Predictions of a model fitted to DFT for real and hypothetical materials.

an ML model of the study of adsorption in HSE06 (starting from r2SCAN's structures) run on (100)-oriented I2 Nb1 Se1 Te1 surface (C2/m, No. 12) finished: HSE06 adsorption energy of H2O = -0.28 eV
an ML model of the study of adsorption in HSE06 (starting from r2SCAN's structures) run on Cr16AlB15 (Amm2), (111) surface finished: H adsorption energy (HSE06) = -0.75 eV
an ML model of the study of adsorption in HSE06+D4 (starting from r2SCAN's structures) run on Sc4WC2 (Cmcm), (111) surface finished: adsorption energy of nitrogen from HSE06 with the D4 dispersion correction = -3.10 eV
ML-BEEF-vdW, on RPBE's structures run on (201)-oriented Co3 Zn5 surface (Cmmm, No. 65) finished: energy of adsorption Ead of nitrogen at the BEEF-vdW level = 0.22 eV
ML-RPBE run on (001)-oriented N3 O1 Sc4 surface (P4/mmm, No. 123) finished: ΔE_N (RPBE) = 0.93 eV
ML-BEEF-vdW, on RPBE's structures run on (101)-oriented Al1 Ga1 In2 P4 surface (P222_1, No. 17) finished: energy of adsorption Ead of hydrogen at the BEEF-vdW level = 0.13 eV
ML-r2SCAN meta-GGA run on (001)-oriented Na8 O21 P6 Rb4 surface (Fddd, No. 70) finished: OOH adsorption energy (r2SCAN) = 4.31 eV
an ML model of the study of adsorption in HSE06 (starting from r2SCAN's structures) run on (211)-oriented Ba2 S4 Sc1 surface (I4/mmm, No. 139) finished: H adsorption energy (HSE06) = -0.74 eV
an ML model of the study of adsorption in HSE06 (starting from r2SCAN's structures) run on (100)-oriented Ca2 Cu2 Zn1 surface (Immm, No. 71) finished: O adsorption energy (HSE06) = -1.87 eV
an ML model of the study of adsorption in HSE06+D4 (starting from r2SCAN+rVV10's structures) run on In4GaSn5 (Cmmm), (100) surface finished: adsorption energy of oxygen from HSE06 with the D4 dispersion correction = 0.77 eV
ML-RPBE run on TiSi (Pnma), (210) surface finished: ΔE_O (RPBE) = -1.12 eV
an ML model of the study of adsorption in HSE06 (starting from r2SCAN's structures) run on NaNi30Zn20InGe4 (C2/m), (111) surface finished: HSE06 adsorption energy of CO = -1.97 eV
an ML model of the study of adsorption in HSE06 (starting from r2SCAN+rVV10's structures) run on (001)-oriented Co1 La2 O4 surface (Pnma, No. 62) finished: HSE06 adsorption energy of CO = -0.38 eV
an ML model of the study of adsorption in HSE06+D4 (starting from r2SCAN's structures) run on (10-11)-oriented C2 Hf1 Re1 surface (P6_3/mmc, No. 194) finished: HSE06-D4 adsorption energy of NH3 = -1.65 eV
an ML model of the study of adsorption in HSE06 (starting from r2SCAN's structures) run on (110)-oriented ordered ZnTe0.5S0.5 surface (I-42d, No. 122) finished: HSE06 adsorption energy of CO = -0.30 eV
an ML model of the study of adsorption in HSE06 (starting from r2SCAN's structures) run on (001)-oriented Ce15 Co2 Sc2 Si9 Th1 surface (I4/mmm, No. 139) finished: H adsorption energy (HSE06) = -0.75 eV
ML-r2SCAN meta-GGA run on (102)-oriented Co2 Cu1 Ti1 surface (P4/mmm, No. 123) finished: OOH adsorption energy (r2SCAN) = 1.99 eV
ML-r2SCAN meta-GGA run on (001)-oriented Au2 Fe2 Pd15 Sb2 surface (Pmm2, No. 25) finished: E_ads(O) from r2SCAN = 1.58 eV
ML-r2SCAN meta-GGA run on (111)-oriented Ba5 Ge1 Si2 surface (I4/mcm, No. 140) finished: NH3 adsorption energy (r2SCAN) = -0.69 eV
ML-RPBE run on (110)-oriented B6 Fe2 Mg1 surface (Immm, No. 71) finished: ΔE_O (RPBE) = -1.09 eV
ML-RPBE run on (11-23)-oriented S1 Se2 Th2 surface (R-3m, No. 166) finished: RPBE Ead(OOH) = 2.21 eV
ML-RPBE run on (100)-oriented Bi3 Zn4 surface (I-43d, No. 220) finished: ΔE_H (RPBE) = 0.43 eV
ML-RPBE run on YRhSn4 (I4/mcm), (001) surface finished: RPBE Ead(CO) = -0.70 eV
ML-RPBE run on La9Si4Ag4Ru14 (Immm), (114) surface finished: RPBE Ead(OH) = -1.31 eV
ML-r2SCAN meta-GGA run on ScCo2 (Fddd), (111) surface finished: E_ads(H) from r2SCAN = -0.84 eV
an ML model of the study of adsorption in HSE06 (starting from r2SCAN's structures) run on (01-12)-oriented Ce1 Cs2 O12 Te3 surface (R-3m, No. 166) finished: HSE06 adsorption energy of OH = 1.47 eV
ML-RPBE run on (10-11)-oriented Gd3 O2 surface (R-3m, No. 166) finished: ΔE_H (RPBE) = -0.93 eV
ML-RPBE run on (010)-oriented Dy5 Li3 S16 Sc9 surface (I222, No. 23) finished: ΔE_H (RPBE) = -0.07 eV
ML-RPBE run on (001)-oriented As2 Co3 Ga1 surface (P2_1/m, No. 11) finished: ΔE_S (RPBE) = -1.11 eV
ML-r2SCAN meta-GGA run on Pa2O3 (Pnma), (210) surface finished: NH2 adsorption energy (r2SCAN) = -1.60 eV
an ML model of the study of adsorption in HSE06+D4 (starting from r2SCAN's structures) run on (100)-oriented Ca1 Hf8 O17 surface (C2, No. 5) finished: adsorption energy of hydrogen from HSE06 with the D4 dispersion correction = 0.87 eV
ML-RPBE run on (112)-oriented Cu1 Fe2 Ti1 surface (P4/nmm, No. 129) finished: RPBE Ead(CO) = -1.75 eV